Crystal  Symmetry  Theory  Result
FeCuSiHg2Se6  P21  ML-r2SCAN+rVV10  hole effective mass mp* 1.77 m_0
Lu₂MgO₆Pt  P2₁/c  ML-DFT-r2SCAN  hole effective mass mp* 2.41 m_0
GePb₇Se₁₈Sr₉  R3m  ML-r2SCAN+rVV10  hole effective mass mp* 0.66 m_0
Ba₂BeMgSe₁₂Sn₄  P2₁/m  ML-HSE06 with spin-orbit coupling where it matters, averaged at 300 K, over all directions  direction-averaged hole mass from HSE06 0.98 m_0
CoO₁₂P₄  C2  ML-r2SCAN+U  hole effective mass mp* 9.0 m_0
Sr6NbIrRu2I2O18  R-3  ML-DFT-r2SCAN  hole effective mass mp* 4.6 m_0
ZnTaF6  Fm-3m  ML-DFT-r2SCAN  hole effective mass mp* 8.1 m_0
CrIn₂O₆Sc  R3  ML-r2SCAN+U  hole effective mass mp* 5.9 m_0